compound & functional & remark & valence offset (film less substrate) [eV] \\
\hline
orthorhombic CaMnO3(001)/monoclinic AlNbO4(110) heterointerface & ML-r²SCAN+rVV10 with HSE06 band edges & - & -0.1 \\
trigonal HfS2(0001)/tetragonal XeF2(101) heterointerface & ML-r²SCAN+rVV10 with HSE06 band edges & - & 1.7 \\
F-43m GaSb(110) on P-4m2 Ga2AsP(100) [zincblende (110)], fit 3 & ML-r²SCAN+rVV10 with HSE06 band edges & - & 0.5 \\
cubic RbI(110)/hexagonal MnTe(10-10) heterointerface & ML-r²SCAN+rVV10 with HSE06 band edges & - & -1.8 \\
cubic BaSnO3(110)/rhombohedral BiAlO3(11-20) heterointerface & ML-r²SCAN+rVV10 with HSE06 band edges & - & -0.6 \\
orthorhombic Ba3GeO(010)/cubic MgAl2O4(111) heterointerface & ML-r²SCAN+rVV10 with HSE06 band edges & - & 4.5 \\
cubic Sc2O3(100)/orthorhombic Cu2CdSiSe4(010) heterointerface & ML-r²SCAN+rVV10 with HSE06 band edges & - & -2.1 \\
cubic SrTiO3(110)/monoclinic Lu2SiO5(10-1) heterointerface & ML-r²SCAN+rVV10 with HSE06 band edges & - & 0.5 \\
rhombohedral RbDyS2(0001)/hexagonal MoTe2(0001) heterointerface & ML-r²SCAN+rVV10 with HSE06 band edges & 4f levels left out & 0.7 \\
Fm-3m LiH(100) on Pm-3m BaSnO3(110), fit 2 & ML-r²SCAN+rVV10 with HSE06 band edges & - & 2.0 \\
Fm-3m K2Se(110) on R-3m NaErS2(0001) & ML-r²SCAN+rVV10 with HSE06 band edges & 4f levels left out & 0.6 \\
rhombohedral Ge4As2Te7(0001)/cubic LaAlO3(110) heterointerface & ML-r²SCAN+rVV10 with HSE06 band edges & - & 2.8 \\
HfO2(110) (Pca21)/orthorhombic Ca3VN3(100) heterointerface & ML-r²SCAN+rVV10 with HSE06 band edges & - & -3.7 \\
C2/m BaBiO3(001) on I4/mmm Sr2TiO4(001), fit 2 & ML-r²SCAN+rVV10 with HSE06 band edges & - & 1.5 \\
cubic Li2Se(110)/cubic Bi2Sn2O7(110) heterointerface & ML-r²SCAN+rVV10 with HSE06 band edges & - & 1.5 \\
orthorhombic BiVO4(001)/SiO2(001) (P41212) heterointerface & ML-r²SCAN+rVV10 with HSE06 band edges & - & 1.0 \\
Pnnm FeAs2(010) on Ia-3 In2O3(110) & ML-r²SCAN+rVV10 with HSE06 band edges & - & 2.0 \\
hexagonal WS2(0001)/orthorhombic AlInN2(110) [wurtzite (10-10)] heterointerface, coincidence cell 2 & ML-r²SCAN+rVV10 with HSE06 band edges & - & 0.4 \\
rhombohedral MgAl2Se4(0001)/tetragonal ThOS(001) heterointerface & ML-r²SCAN+rVV10 with HSE06 band edges & - & 1.2 \\
cubic Cu3VSe4(100)/cubic CdS(100) heterointerface, coincidence cell 2 & ML-r²SCAN+rVV10 with HSE06 band edges & - & 0.4 \\
tetragonal Cu2WS4(001)/cubic KF(100) heterointerface, coincidence cell 2 & ML-r²SCAN+rVV10 with HSE06 band edges & - & 1.6 \\
P4/nmm SrTiN2(001) on I4/mmm Ca2HfO4(001), fit 2 & ML-r²SCAN+rVV10 with HSE06 band edges & - & 1.9 \\
tetragonal BaTe3(100)/hexagonal MoS2(0001) heterointerface & ML-r²SCAN+rVV10 with HSE06 band edges & - & -0.1 \\
hexagonal Sc2O2S(0001)/orthorhombic SnS(100) heterointerface & ML-r²SCAN+rVV10 with HSE06 band edges & - & -1.3 \\